Read every value below as a machine-learned estimate of what the stated method would give, not as a calculation or measurement. Some random noise has been added.

With surrogate r2SCAN, the best-site segregation energy (interface minus semiconductor interior) for C49-TiSi2 (C49) on Ge(110) with an extra Cu atom between lattice sites at the interface (remark: an idealized interface) is -1.6 eV.
When H on the P sublattice and a single Ti interstitial side by side in GaP (remark: all defects neutral) is treated with surrogate HSE06, the pair binding energy is about 2.7 eV.
At the surrogate r2SCAN level, the interface segregation energy for Au at an interstitial site sitting between the amorphous Ga0.9Al0.1O1.5 film and the Si(001) surface (remark: an idealized interface; a learned potential made the glass) is -1.4 eV.
Checked the surrogate r2SCAN dopant segregation energy for one Pt atom in an interstitial position at the boundary between SiGe(110) and a film of Ru (hcp) (remark: an idealized interface) and got about -1.7 eV.
Q: What is the surrogate r2SCAN+rVV10 work of adhesion (energy per area to part the interface into relaxed surfaces, leaving the impurity where the energy is lower) for VN(110) (rock salt structure) covered first with 14.1 atoms/nm² of H and then with Cu(001) (remark: this method has passed no lab check, and failed one on pairs that react)? A: 1.8 J/m2.
Here the pairing energy (isolated neutral defects minus neutral pair, positive if bound) for Cl on the Si sublattice with Sn at a site normally held by Si as its nearest neighbour in Si (Fd-3m) is given by surrogate HSE06 as 0.77 eV.
For the defect binding energy (pair and separate parts all uncharged, positive means bound) for the 1NN complex of Li substituting for Si with the Br_Si substitutional defect in silicon, the surrogate HSE06 value is 3.4 eV.
Using surrogate HSE06, we find that the complex binding energy (sum of the two neutral formation energies minus that of the neutral pair) for the nearest-neighbour configuration of one Ta atom in an interstitial position and interstitial Mo in Ge is 1.45 eV.
Density functional theory with surrogate r2SCAN+rVV10 puts the relaxed work of adhesion for the Pb(001)/Si-ended Mo3Si(110) (A15 structure) boundary decorated with 1/2 ML of C (remark: this method has passed no lab check, and failed one on pairs that react) at 1.11 J/m².
Checked the surrogate HSE06 defect binding energy (pair and separate parts all uncharged, positive means bound) for the nearest-neighbour configuration of Cu occupying one Si site and substitutional Au on the Si site in SiGe (F-43m) and got about 0.31 eV.
For P at a site normally held by Si at the interface of Si(110) with an overlayer of Be (remark: an idealized interface), the bulk-to-interface segregation energy expected from surrogate r2SCAN is about -1.43 eV.
In surrogate HSE06, the pair stabilization energy (energy saved by combining two neutral defects into a neutral complex) associated with the Zr_Ge substitutional defect next to a substitutional B atom in Ge (Fd-3m) is 0.7 eV.
For the interstitial-to-cluster binding energy for germanium containing the Li interstitial attached to a vacancy whose nearest neighbours include one N (remark: all defects neutral), the surrogate HSE06 value is 2.6 eV.
Within the surrogate r2SCAN+rVV10 approximation, the work of separation (relaxed, with the impurity staying on whichever surface gives the lower energy) for W(110) in contact with polar orthorhombic hafnia-type ZrO2(110) across an interface containing a sheet density of 5.4e14 H atoms per cm² (remark: this method failed a lab check: a work of adhesion's change between two substrates) takes the value about 1.8 J/m².
With surrogate HSE06, the defect-pair binding energy for the nearest-neighbour configuration of a single N atom replacing S and the Si-on-W substitution in monolayer WS2 (remark: all defects neutral) is 0.9 eV.
System: a layer of CoAl(110) on a substrate of V-ended aluminium diboride-type VB2(0001) with an amount of Cr equivalent to 3/4 ML sandwiched between them (remark: this method has passed no lab check, and failed one on pairs that react); functional: surrogate r2SCAN+rVV10; relaxed separation work (lower of the values for leaving the impurity on the film or on the substrate): 4.8 J/m2.
Turning to an interstitial W atom at the YGe/Si(110) interface (remark: an idealized interface), the surrogate r2SCAN interfacial dopant segregation energy amounts to -2.9 eV.
